According to ML-r2SCAN+rVV10, the neutral point defect V_{O} in La2CoGaO6 (space group R-3) (O-rich limit) has a formation energy E_f of 4.40 eV. According to ML-r2SCAN meta-GGA, amorphous SiO2/HfO2 with an oxide layer of 75% Pa and 25% P (remark: a learned potential made the glass; this method failed a lab check; the HfO2 is largely crystalline) has a ΔVt of -0.322 V. At the ML-r2SCAN meta-GGA level, FrNaCoS2 (space group I-4m2) shows an effective mass of holes of 3.5 m_0. At the ML-r2SCAN+rVV10 level, BaBi2S4 (space group P-6) (temperature: 300) shows a directionally averaged lattice thermal conductivity κ_l at room temperature for a monoisotopic composition (Peierls–Boltzmann equation, r2SCAN) of 1.15 W/m·K. According to ML-r2SCAN+U, PuTeNi6 (space group R3m) has a bulk modulus K of 142 GPa. According to ML-r2SCAN with HSE06's shift, amorphous La82Mg18 oxynitride with 38% N (remark: a learned potential made the glass; this method failed a lab check) has an estimated optical band gap (Tauc) of 2.76 eV. According to ML-r2SCAN+U, a single La ↔ Ru site swap in La3Zn8Cd2Ru3O19 (space group Pnma) (charge: 0) has an energy cost of swapping two nearby atoms of 2.72 eV. At the ML model of a dielectric-dependent hybrid + spin-orbit coupling level, the β-Al0.25In0.25Ga1.5O3–β-(Al0.625Ga0.375)2O3 heterointerface, strained to β-Al0.25Ga1.75O3 (−201) (remark: this method failed a lab check) shows a conduction band offset (β-Al1.25Ga0.75O3 relative to β-Al0.25In0.25Ga1.5O3) of 0.95 eV. At the ML-r2SCAN+rVV10 level, Si0.85Al0.08Zr0.07Ox glass (remark: a learned potential made the glass) shows a mass density of 2.41 g/cc. At the ML-r2SCAN meta-GGA level, CrTeSe2 (space group C2/m) shows an ω_p of 2.69 eV. At the ML-HSE06 hybrid DFT level, the point defect V_{N} in BaMg5N4 (space group P-3m1) (remark: further charges may be stable) shows an ε(+/0) − E_v of 2.23 eV. According to ML-r2SCAN+rVV10 with HSE06 band edges, a zirconium ditelluride contact to single-layer molybdenum diselenide (remark: this method failed a lab check) has an n-type barrier height of 1.16 eV. At the ML-r2SCAN+rVV10 with HSE06 band edges level, P42/mnm RuO2(110) on Pnma CaH2(011) (remark: this method failed a lab check) shows an n-type barrier height of 2.40 eV. At the ML-r2SCAN+rVV10 level, tungsten disilicide (001) [I4/mmm] on zirconia(111) [P21/c] (remark: this method failed a lab check) shows an interface separation energy of 1.70 J/m^2. According to ML-r2SCAN with HSE06 band edges, the point defect Nd_{Sr} in Sr6CaHf(AlO3)6 (space group R-3) (in the growth regime where the defect forms most readily) (remark: further charges may be stable) has a formation energy for E_F in the middle of the band gap of -1.16 eV. At the ML-r2SCAN with HSE06 band edges level, a Pd2Ge contact to AlGaN2(10-10) (remark: this method failed a lab check) shows an n-type barrier height of 2.13 eV.